Estimates for ideal, clean interfaces

With ML-r2SCAN+rVV10, we obtain for RbLuS2(10-14) (R-3m) on top of LaCuO2(01-12) (R-3m) an interface separation energy of 0.85 J/m^2.
With ML-r2SCAN+rVV10, we obtain for SnO2(110) (P4_2/mnm) on top of Nd2O2S(0001) (P-3m1) an interface separation energy of 1.28 J/m^2.
Calculations on Hf(0001) on top of Ca-terminated CaZrO3(010) with ML-r2SCAN+rVV10 (remark: this method failed a lab check: a work of adhesion's change between two substrates) yield a work of interfacial separation per unit area of 1.78 J/m^2.
With ML-r2SCAN+rVV10, we obtain for Pnma NiSi(011) on I4/mcm Co2B(101) an interface separation energy of 4.73 J/m^2.
Calculations on KYS2(0001) (R-3m) on top of TlBiTe2(01-12) (R-3m) with ML-r2SCAN+rVV10 yield an interface separation energy of 0.25 J/m^2.
Calculations on Pm-3m ThTe(110) on I4/mmm NbGa3(101) with ML-r2SCAN+rVV10 yield an interface separation energy of 2.07 J/m^2.
Calculations on Ca2ZnN2(001) (I4/mmm) on top of Cu2CdSnS4(001) (I-42m) with ML-r2SCAN+rVV10 yield an interface separation energy of 0.86 J/m^2.
Calculations on Im-3 IrAs3(110) on P-4m2 AlInAs2(112) [zincblende (110)] with ML-r2SCAN+rVV10 yield an interface separation energy of 1.38 J/m^2.
Calculations on Cs2TeCl6(100) (Fm-3m) on top of HfZrO4(001) (P2_1) [ferroelectric hafnia (100)] with ML-r2SCAN+rVV10 yield an interface separation energy of 0.25 J/m^2.
Calculations on NbN(100) (Fm-3m) on top of TaB2(0001) (P6/mmm) with ML-r2SCAN+rVV10 yield an interface separation energy of 3.17 J/m^2.
Calculations on Ta5B6(111) (Cmmm) on top of Ga(111) (Cmce) with ML-r2SCAN+rVV10 yield an interface separation energy of 2.93 J/m^2.
With ML-r2SCAN+rVV10, we obtain for C(0001) (P6_3/mmc) on top of NiGe(001) (Pnma) an interface separation energy of 0.39 J/m^2.
With ML-r2SCAN+rVV10, we obtain for NdGa2(0001) (P6/mmm) on top of RhSi(111) (P2_13) an interface separation energy of 3.43 J/m^2.
With ML-r2SCAN+rVV10, we obtain for Al3Sc(111) on Mo-ended MoB2(0001) (rhombohedral MoB2 structure) (remark: this method has passed no lab check, and failed one on pairs that react) a work of interfacial separation per unit area of 3.92 J/m^2.
Calculations on Im-3m Ta(111) on Fm-3m ZrN(100) with ML-r2SCAN+rVV10 yield an interface separation energy of 3.17 J/m^2.
Calculations on CuAu(101) (P4/mmm) on top of ScB2(11-20) (P6/mmm) with ML-r2SCAN+rVV10 yield an interface separation energy of 3.29 J/m^2.
With ML-r2SCAN+rVV10, we obtain for P63/mmc Ru(10-10) on P6/mmm LaCu2(10-11) an interface separation energy of 3.64 J/m^2.
Calculations on La(001) on top of YVO4(100) with ML-r2SCAN+rVV10 (remark: this method failed a lab check: a work of adhesion's change between two substrates) yield a work of interfacial separation per unit area of 1.64 J/m^2.
Calculations on Be(0001) (P6_3/mmc) on top of GeO2(100) (P4_2/mnm) with ML-r2SCAN+rVV10 (remark: this method failed a lab check: work of separation) yield an interface separation energy of 1.45 J/m^2.
Calculations on Mg(0001) on top of GaN(11−20) with ML-r2SCAN+rVV10 (remark: this method failed its lab check) yield a work of interfacial separation per unit area of 1.5 J/m^2.
With ML-r2SCAN+rVV10, we obtain for ScSb(100) (Fm-3m) on top of RbSmS2(0001) (R-3m) (remark: this method failed a lab check: work of separation) an interface separation energy of 0.24 J/m^2.
Calculations on Pca21 CoAsS(100) on F-43m GaP(100) with ML-r2SCAN+rVV10 yield an interface separation energy of 1.28 J/m^2.
Calculations on ZrRh3(100) (Pm-3m) on top of Ge(110) (Fd-3m) with ML-r2SCAN+rVV10 (remark: this method failed a lab check: work of separation) yield an interface separation energy of 4.14 J/m^2.
With ML-r2SCAN+rVV10, we obtain for Ca2Si(001) (Pnma) on top of B(01-12) (R-3m) an interface separation energy of 2.31 J/m^2.
Calculations on CoGe(110) (C2/m) on top of InN(0001)A (P6_3mc) with ML-r2SCAN+rVV10 (remark: this method failed a lab check: work of separation) yield an interface separation energy of 2.63 J/m^2.
With ML-r2SCAN+rVV10, we obtain for P-6m2 MoP(10-10) on Fm-3m TiN(100) an interface separation energy of 1.64 J/m^2.
Calculations on MgAg(110) (Pm-3m) on top of HfTe3(001) (P2_1/m) with ML-r2SCAN+rVV10 yield an interface separation energy of 0.98 J/m^2.
With ML-r2SCAN+rVV10, we obtain for Ag2O3(010) (Fdd2) on top of SrO(100) (Fm-3m) an interface separation energy of 1.8 J/m^2.
Calculations on Fm-3m Ac(100) on P63/mmc VP(10-10) with ML-r2SCAN+rVV10 yield an interface separation energy of 2.37 J/m^2.
Calculations on Pm-3m NiAl(110) on P63/mmc LaSeF(10-10) with ML-r2SCAN+rVV10 (remark: this method failed a lab check: work of separation) yield an interface separation energy of 0.49 J/m^2.
Calculations on TaO2(110) (P4_2/mnm) on top of Ta3Al2C(100) (P4_132) with ML-r2SCAN+rVV10 yield an interface separation energy of 2.72 J/m^2.
With ML-r2SCAN+rVV10, we obtain for ZrCoBi(110) (F-43m) on top of CuGaS2(110) (I-42d) an interface separation energy of 1.38 J/m^2.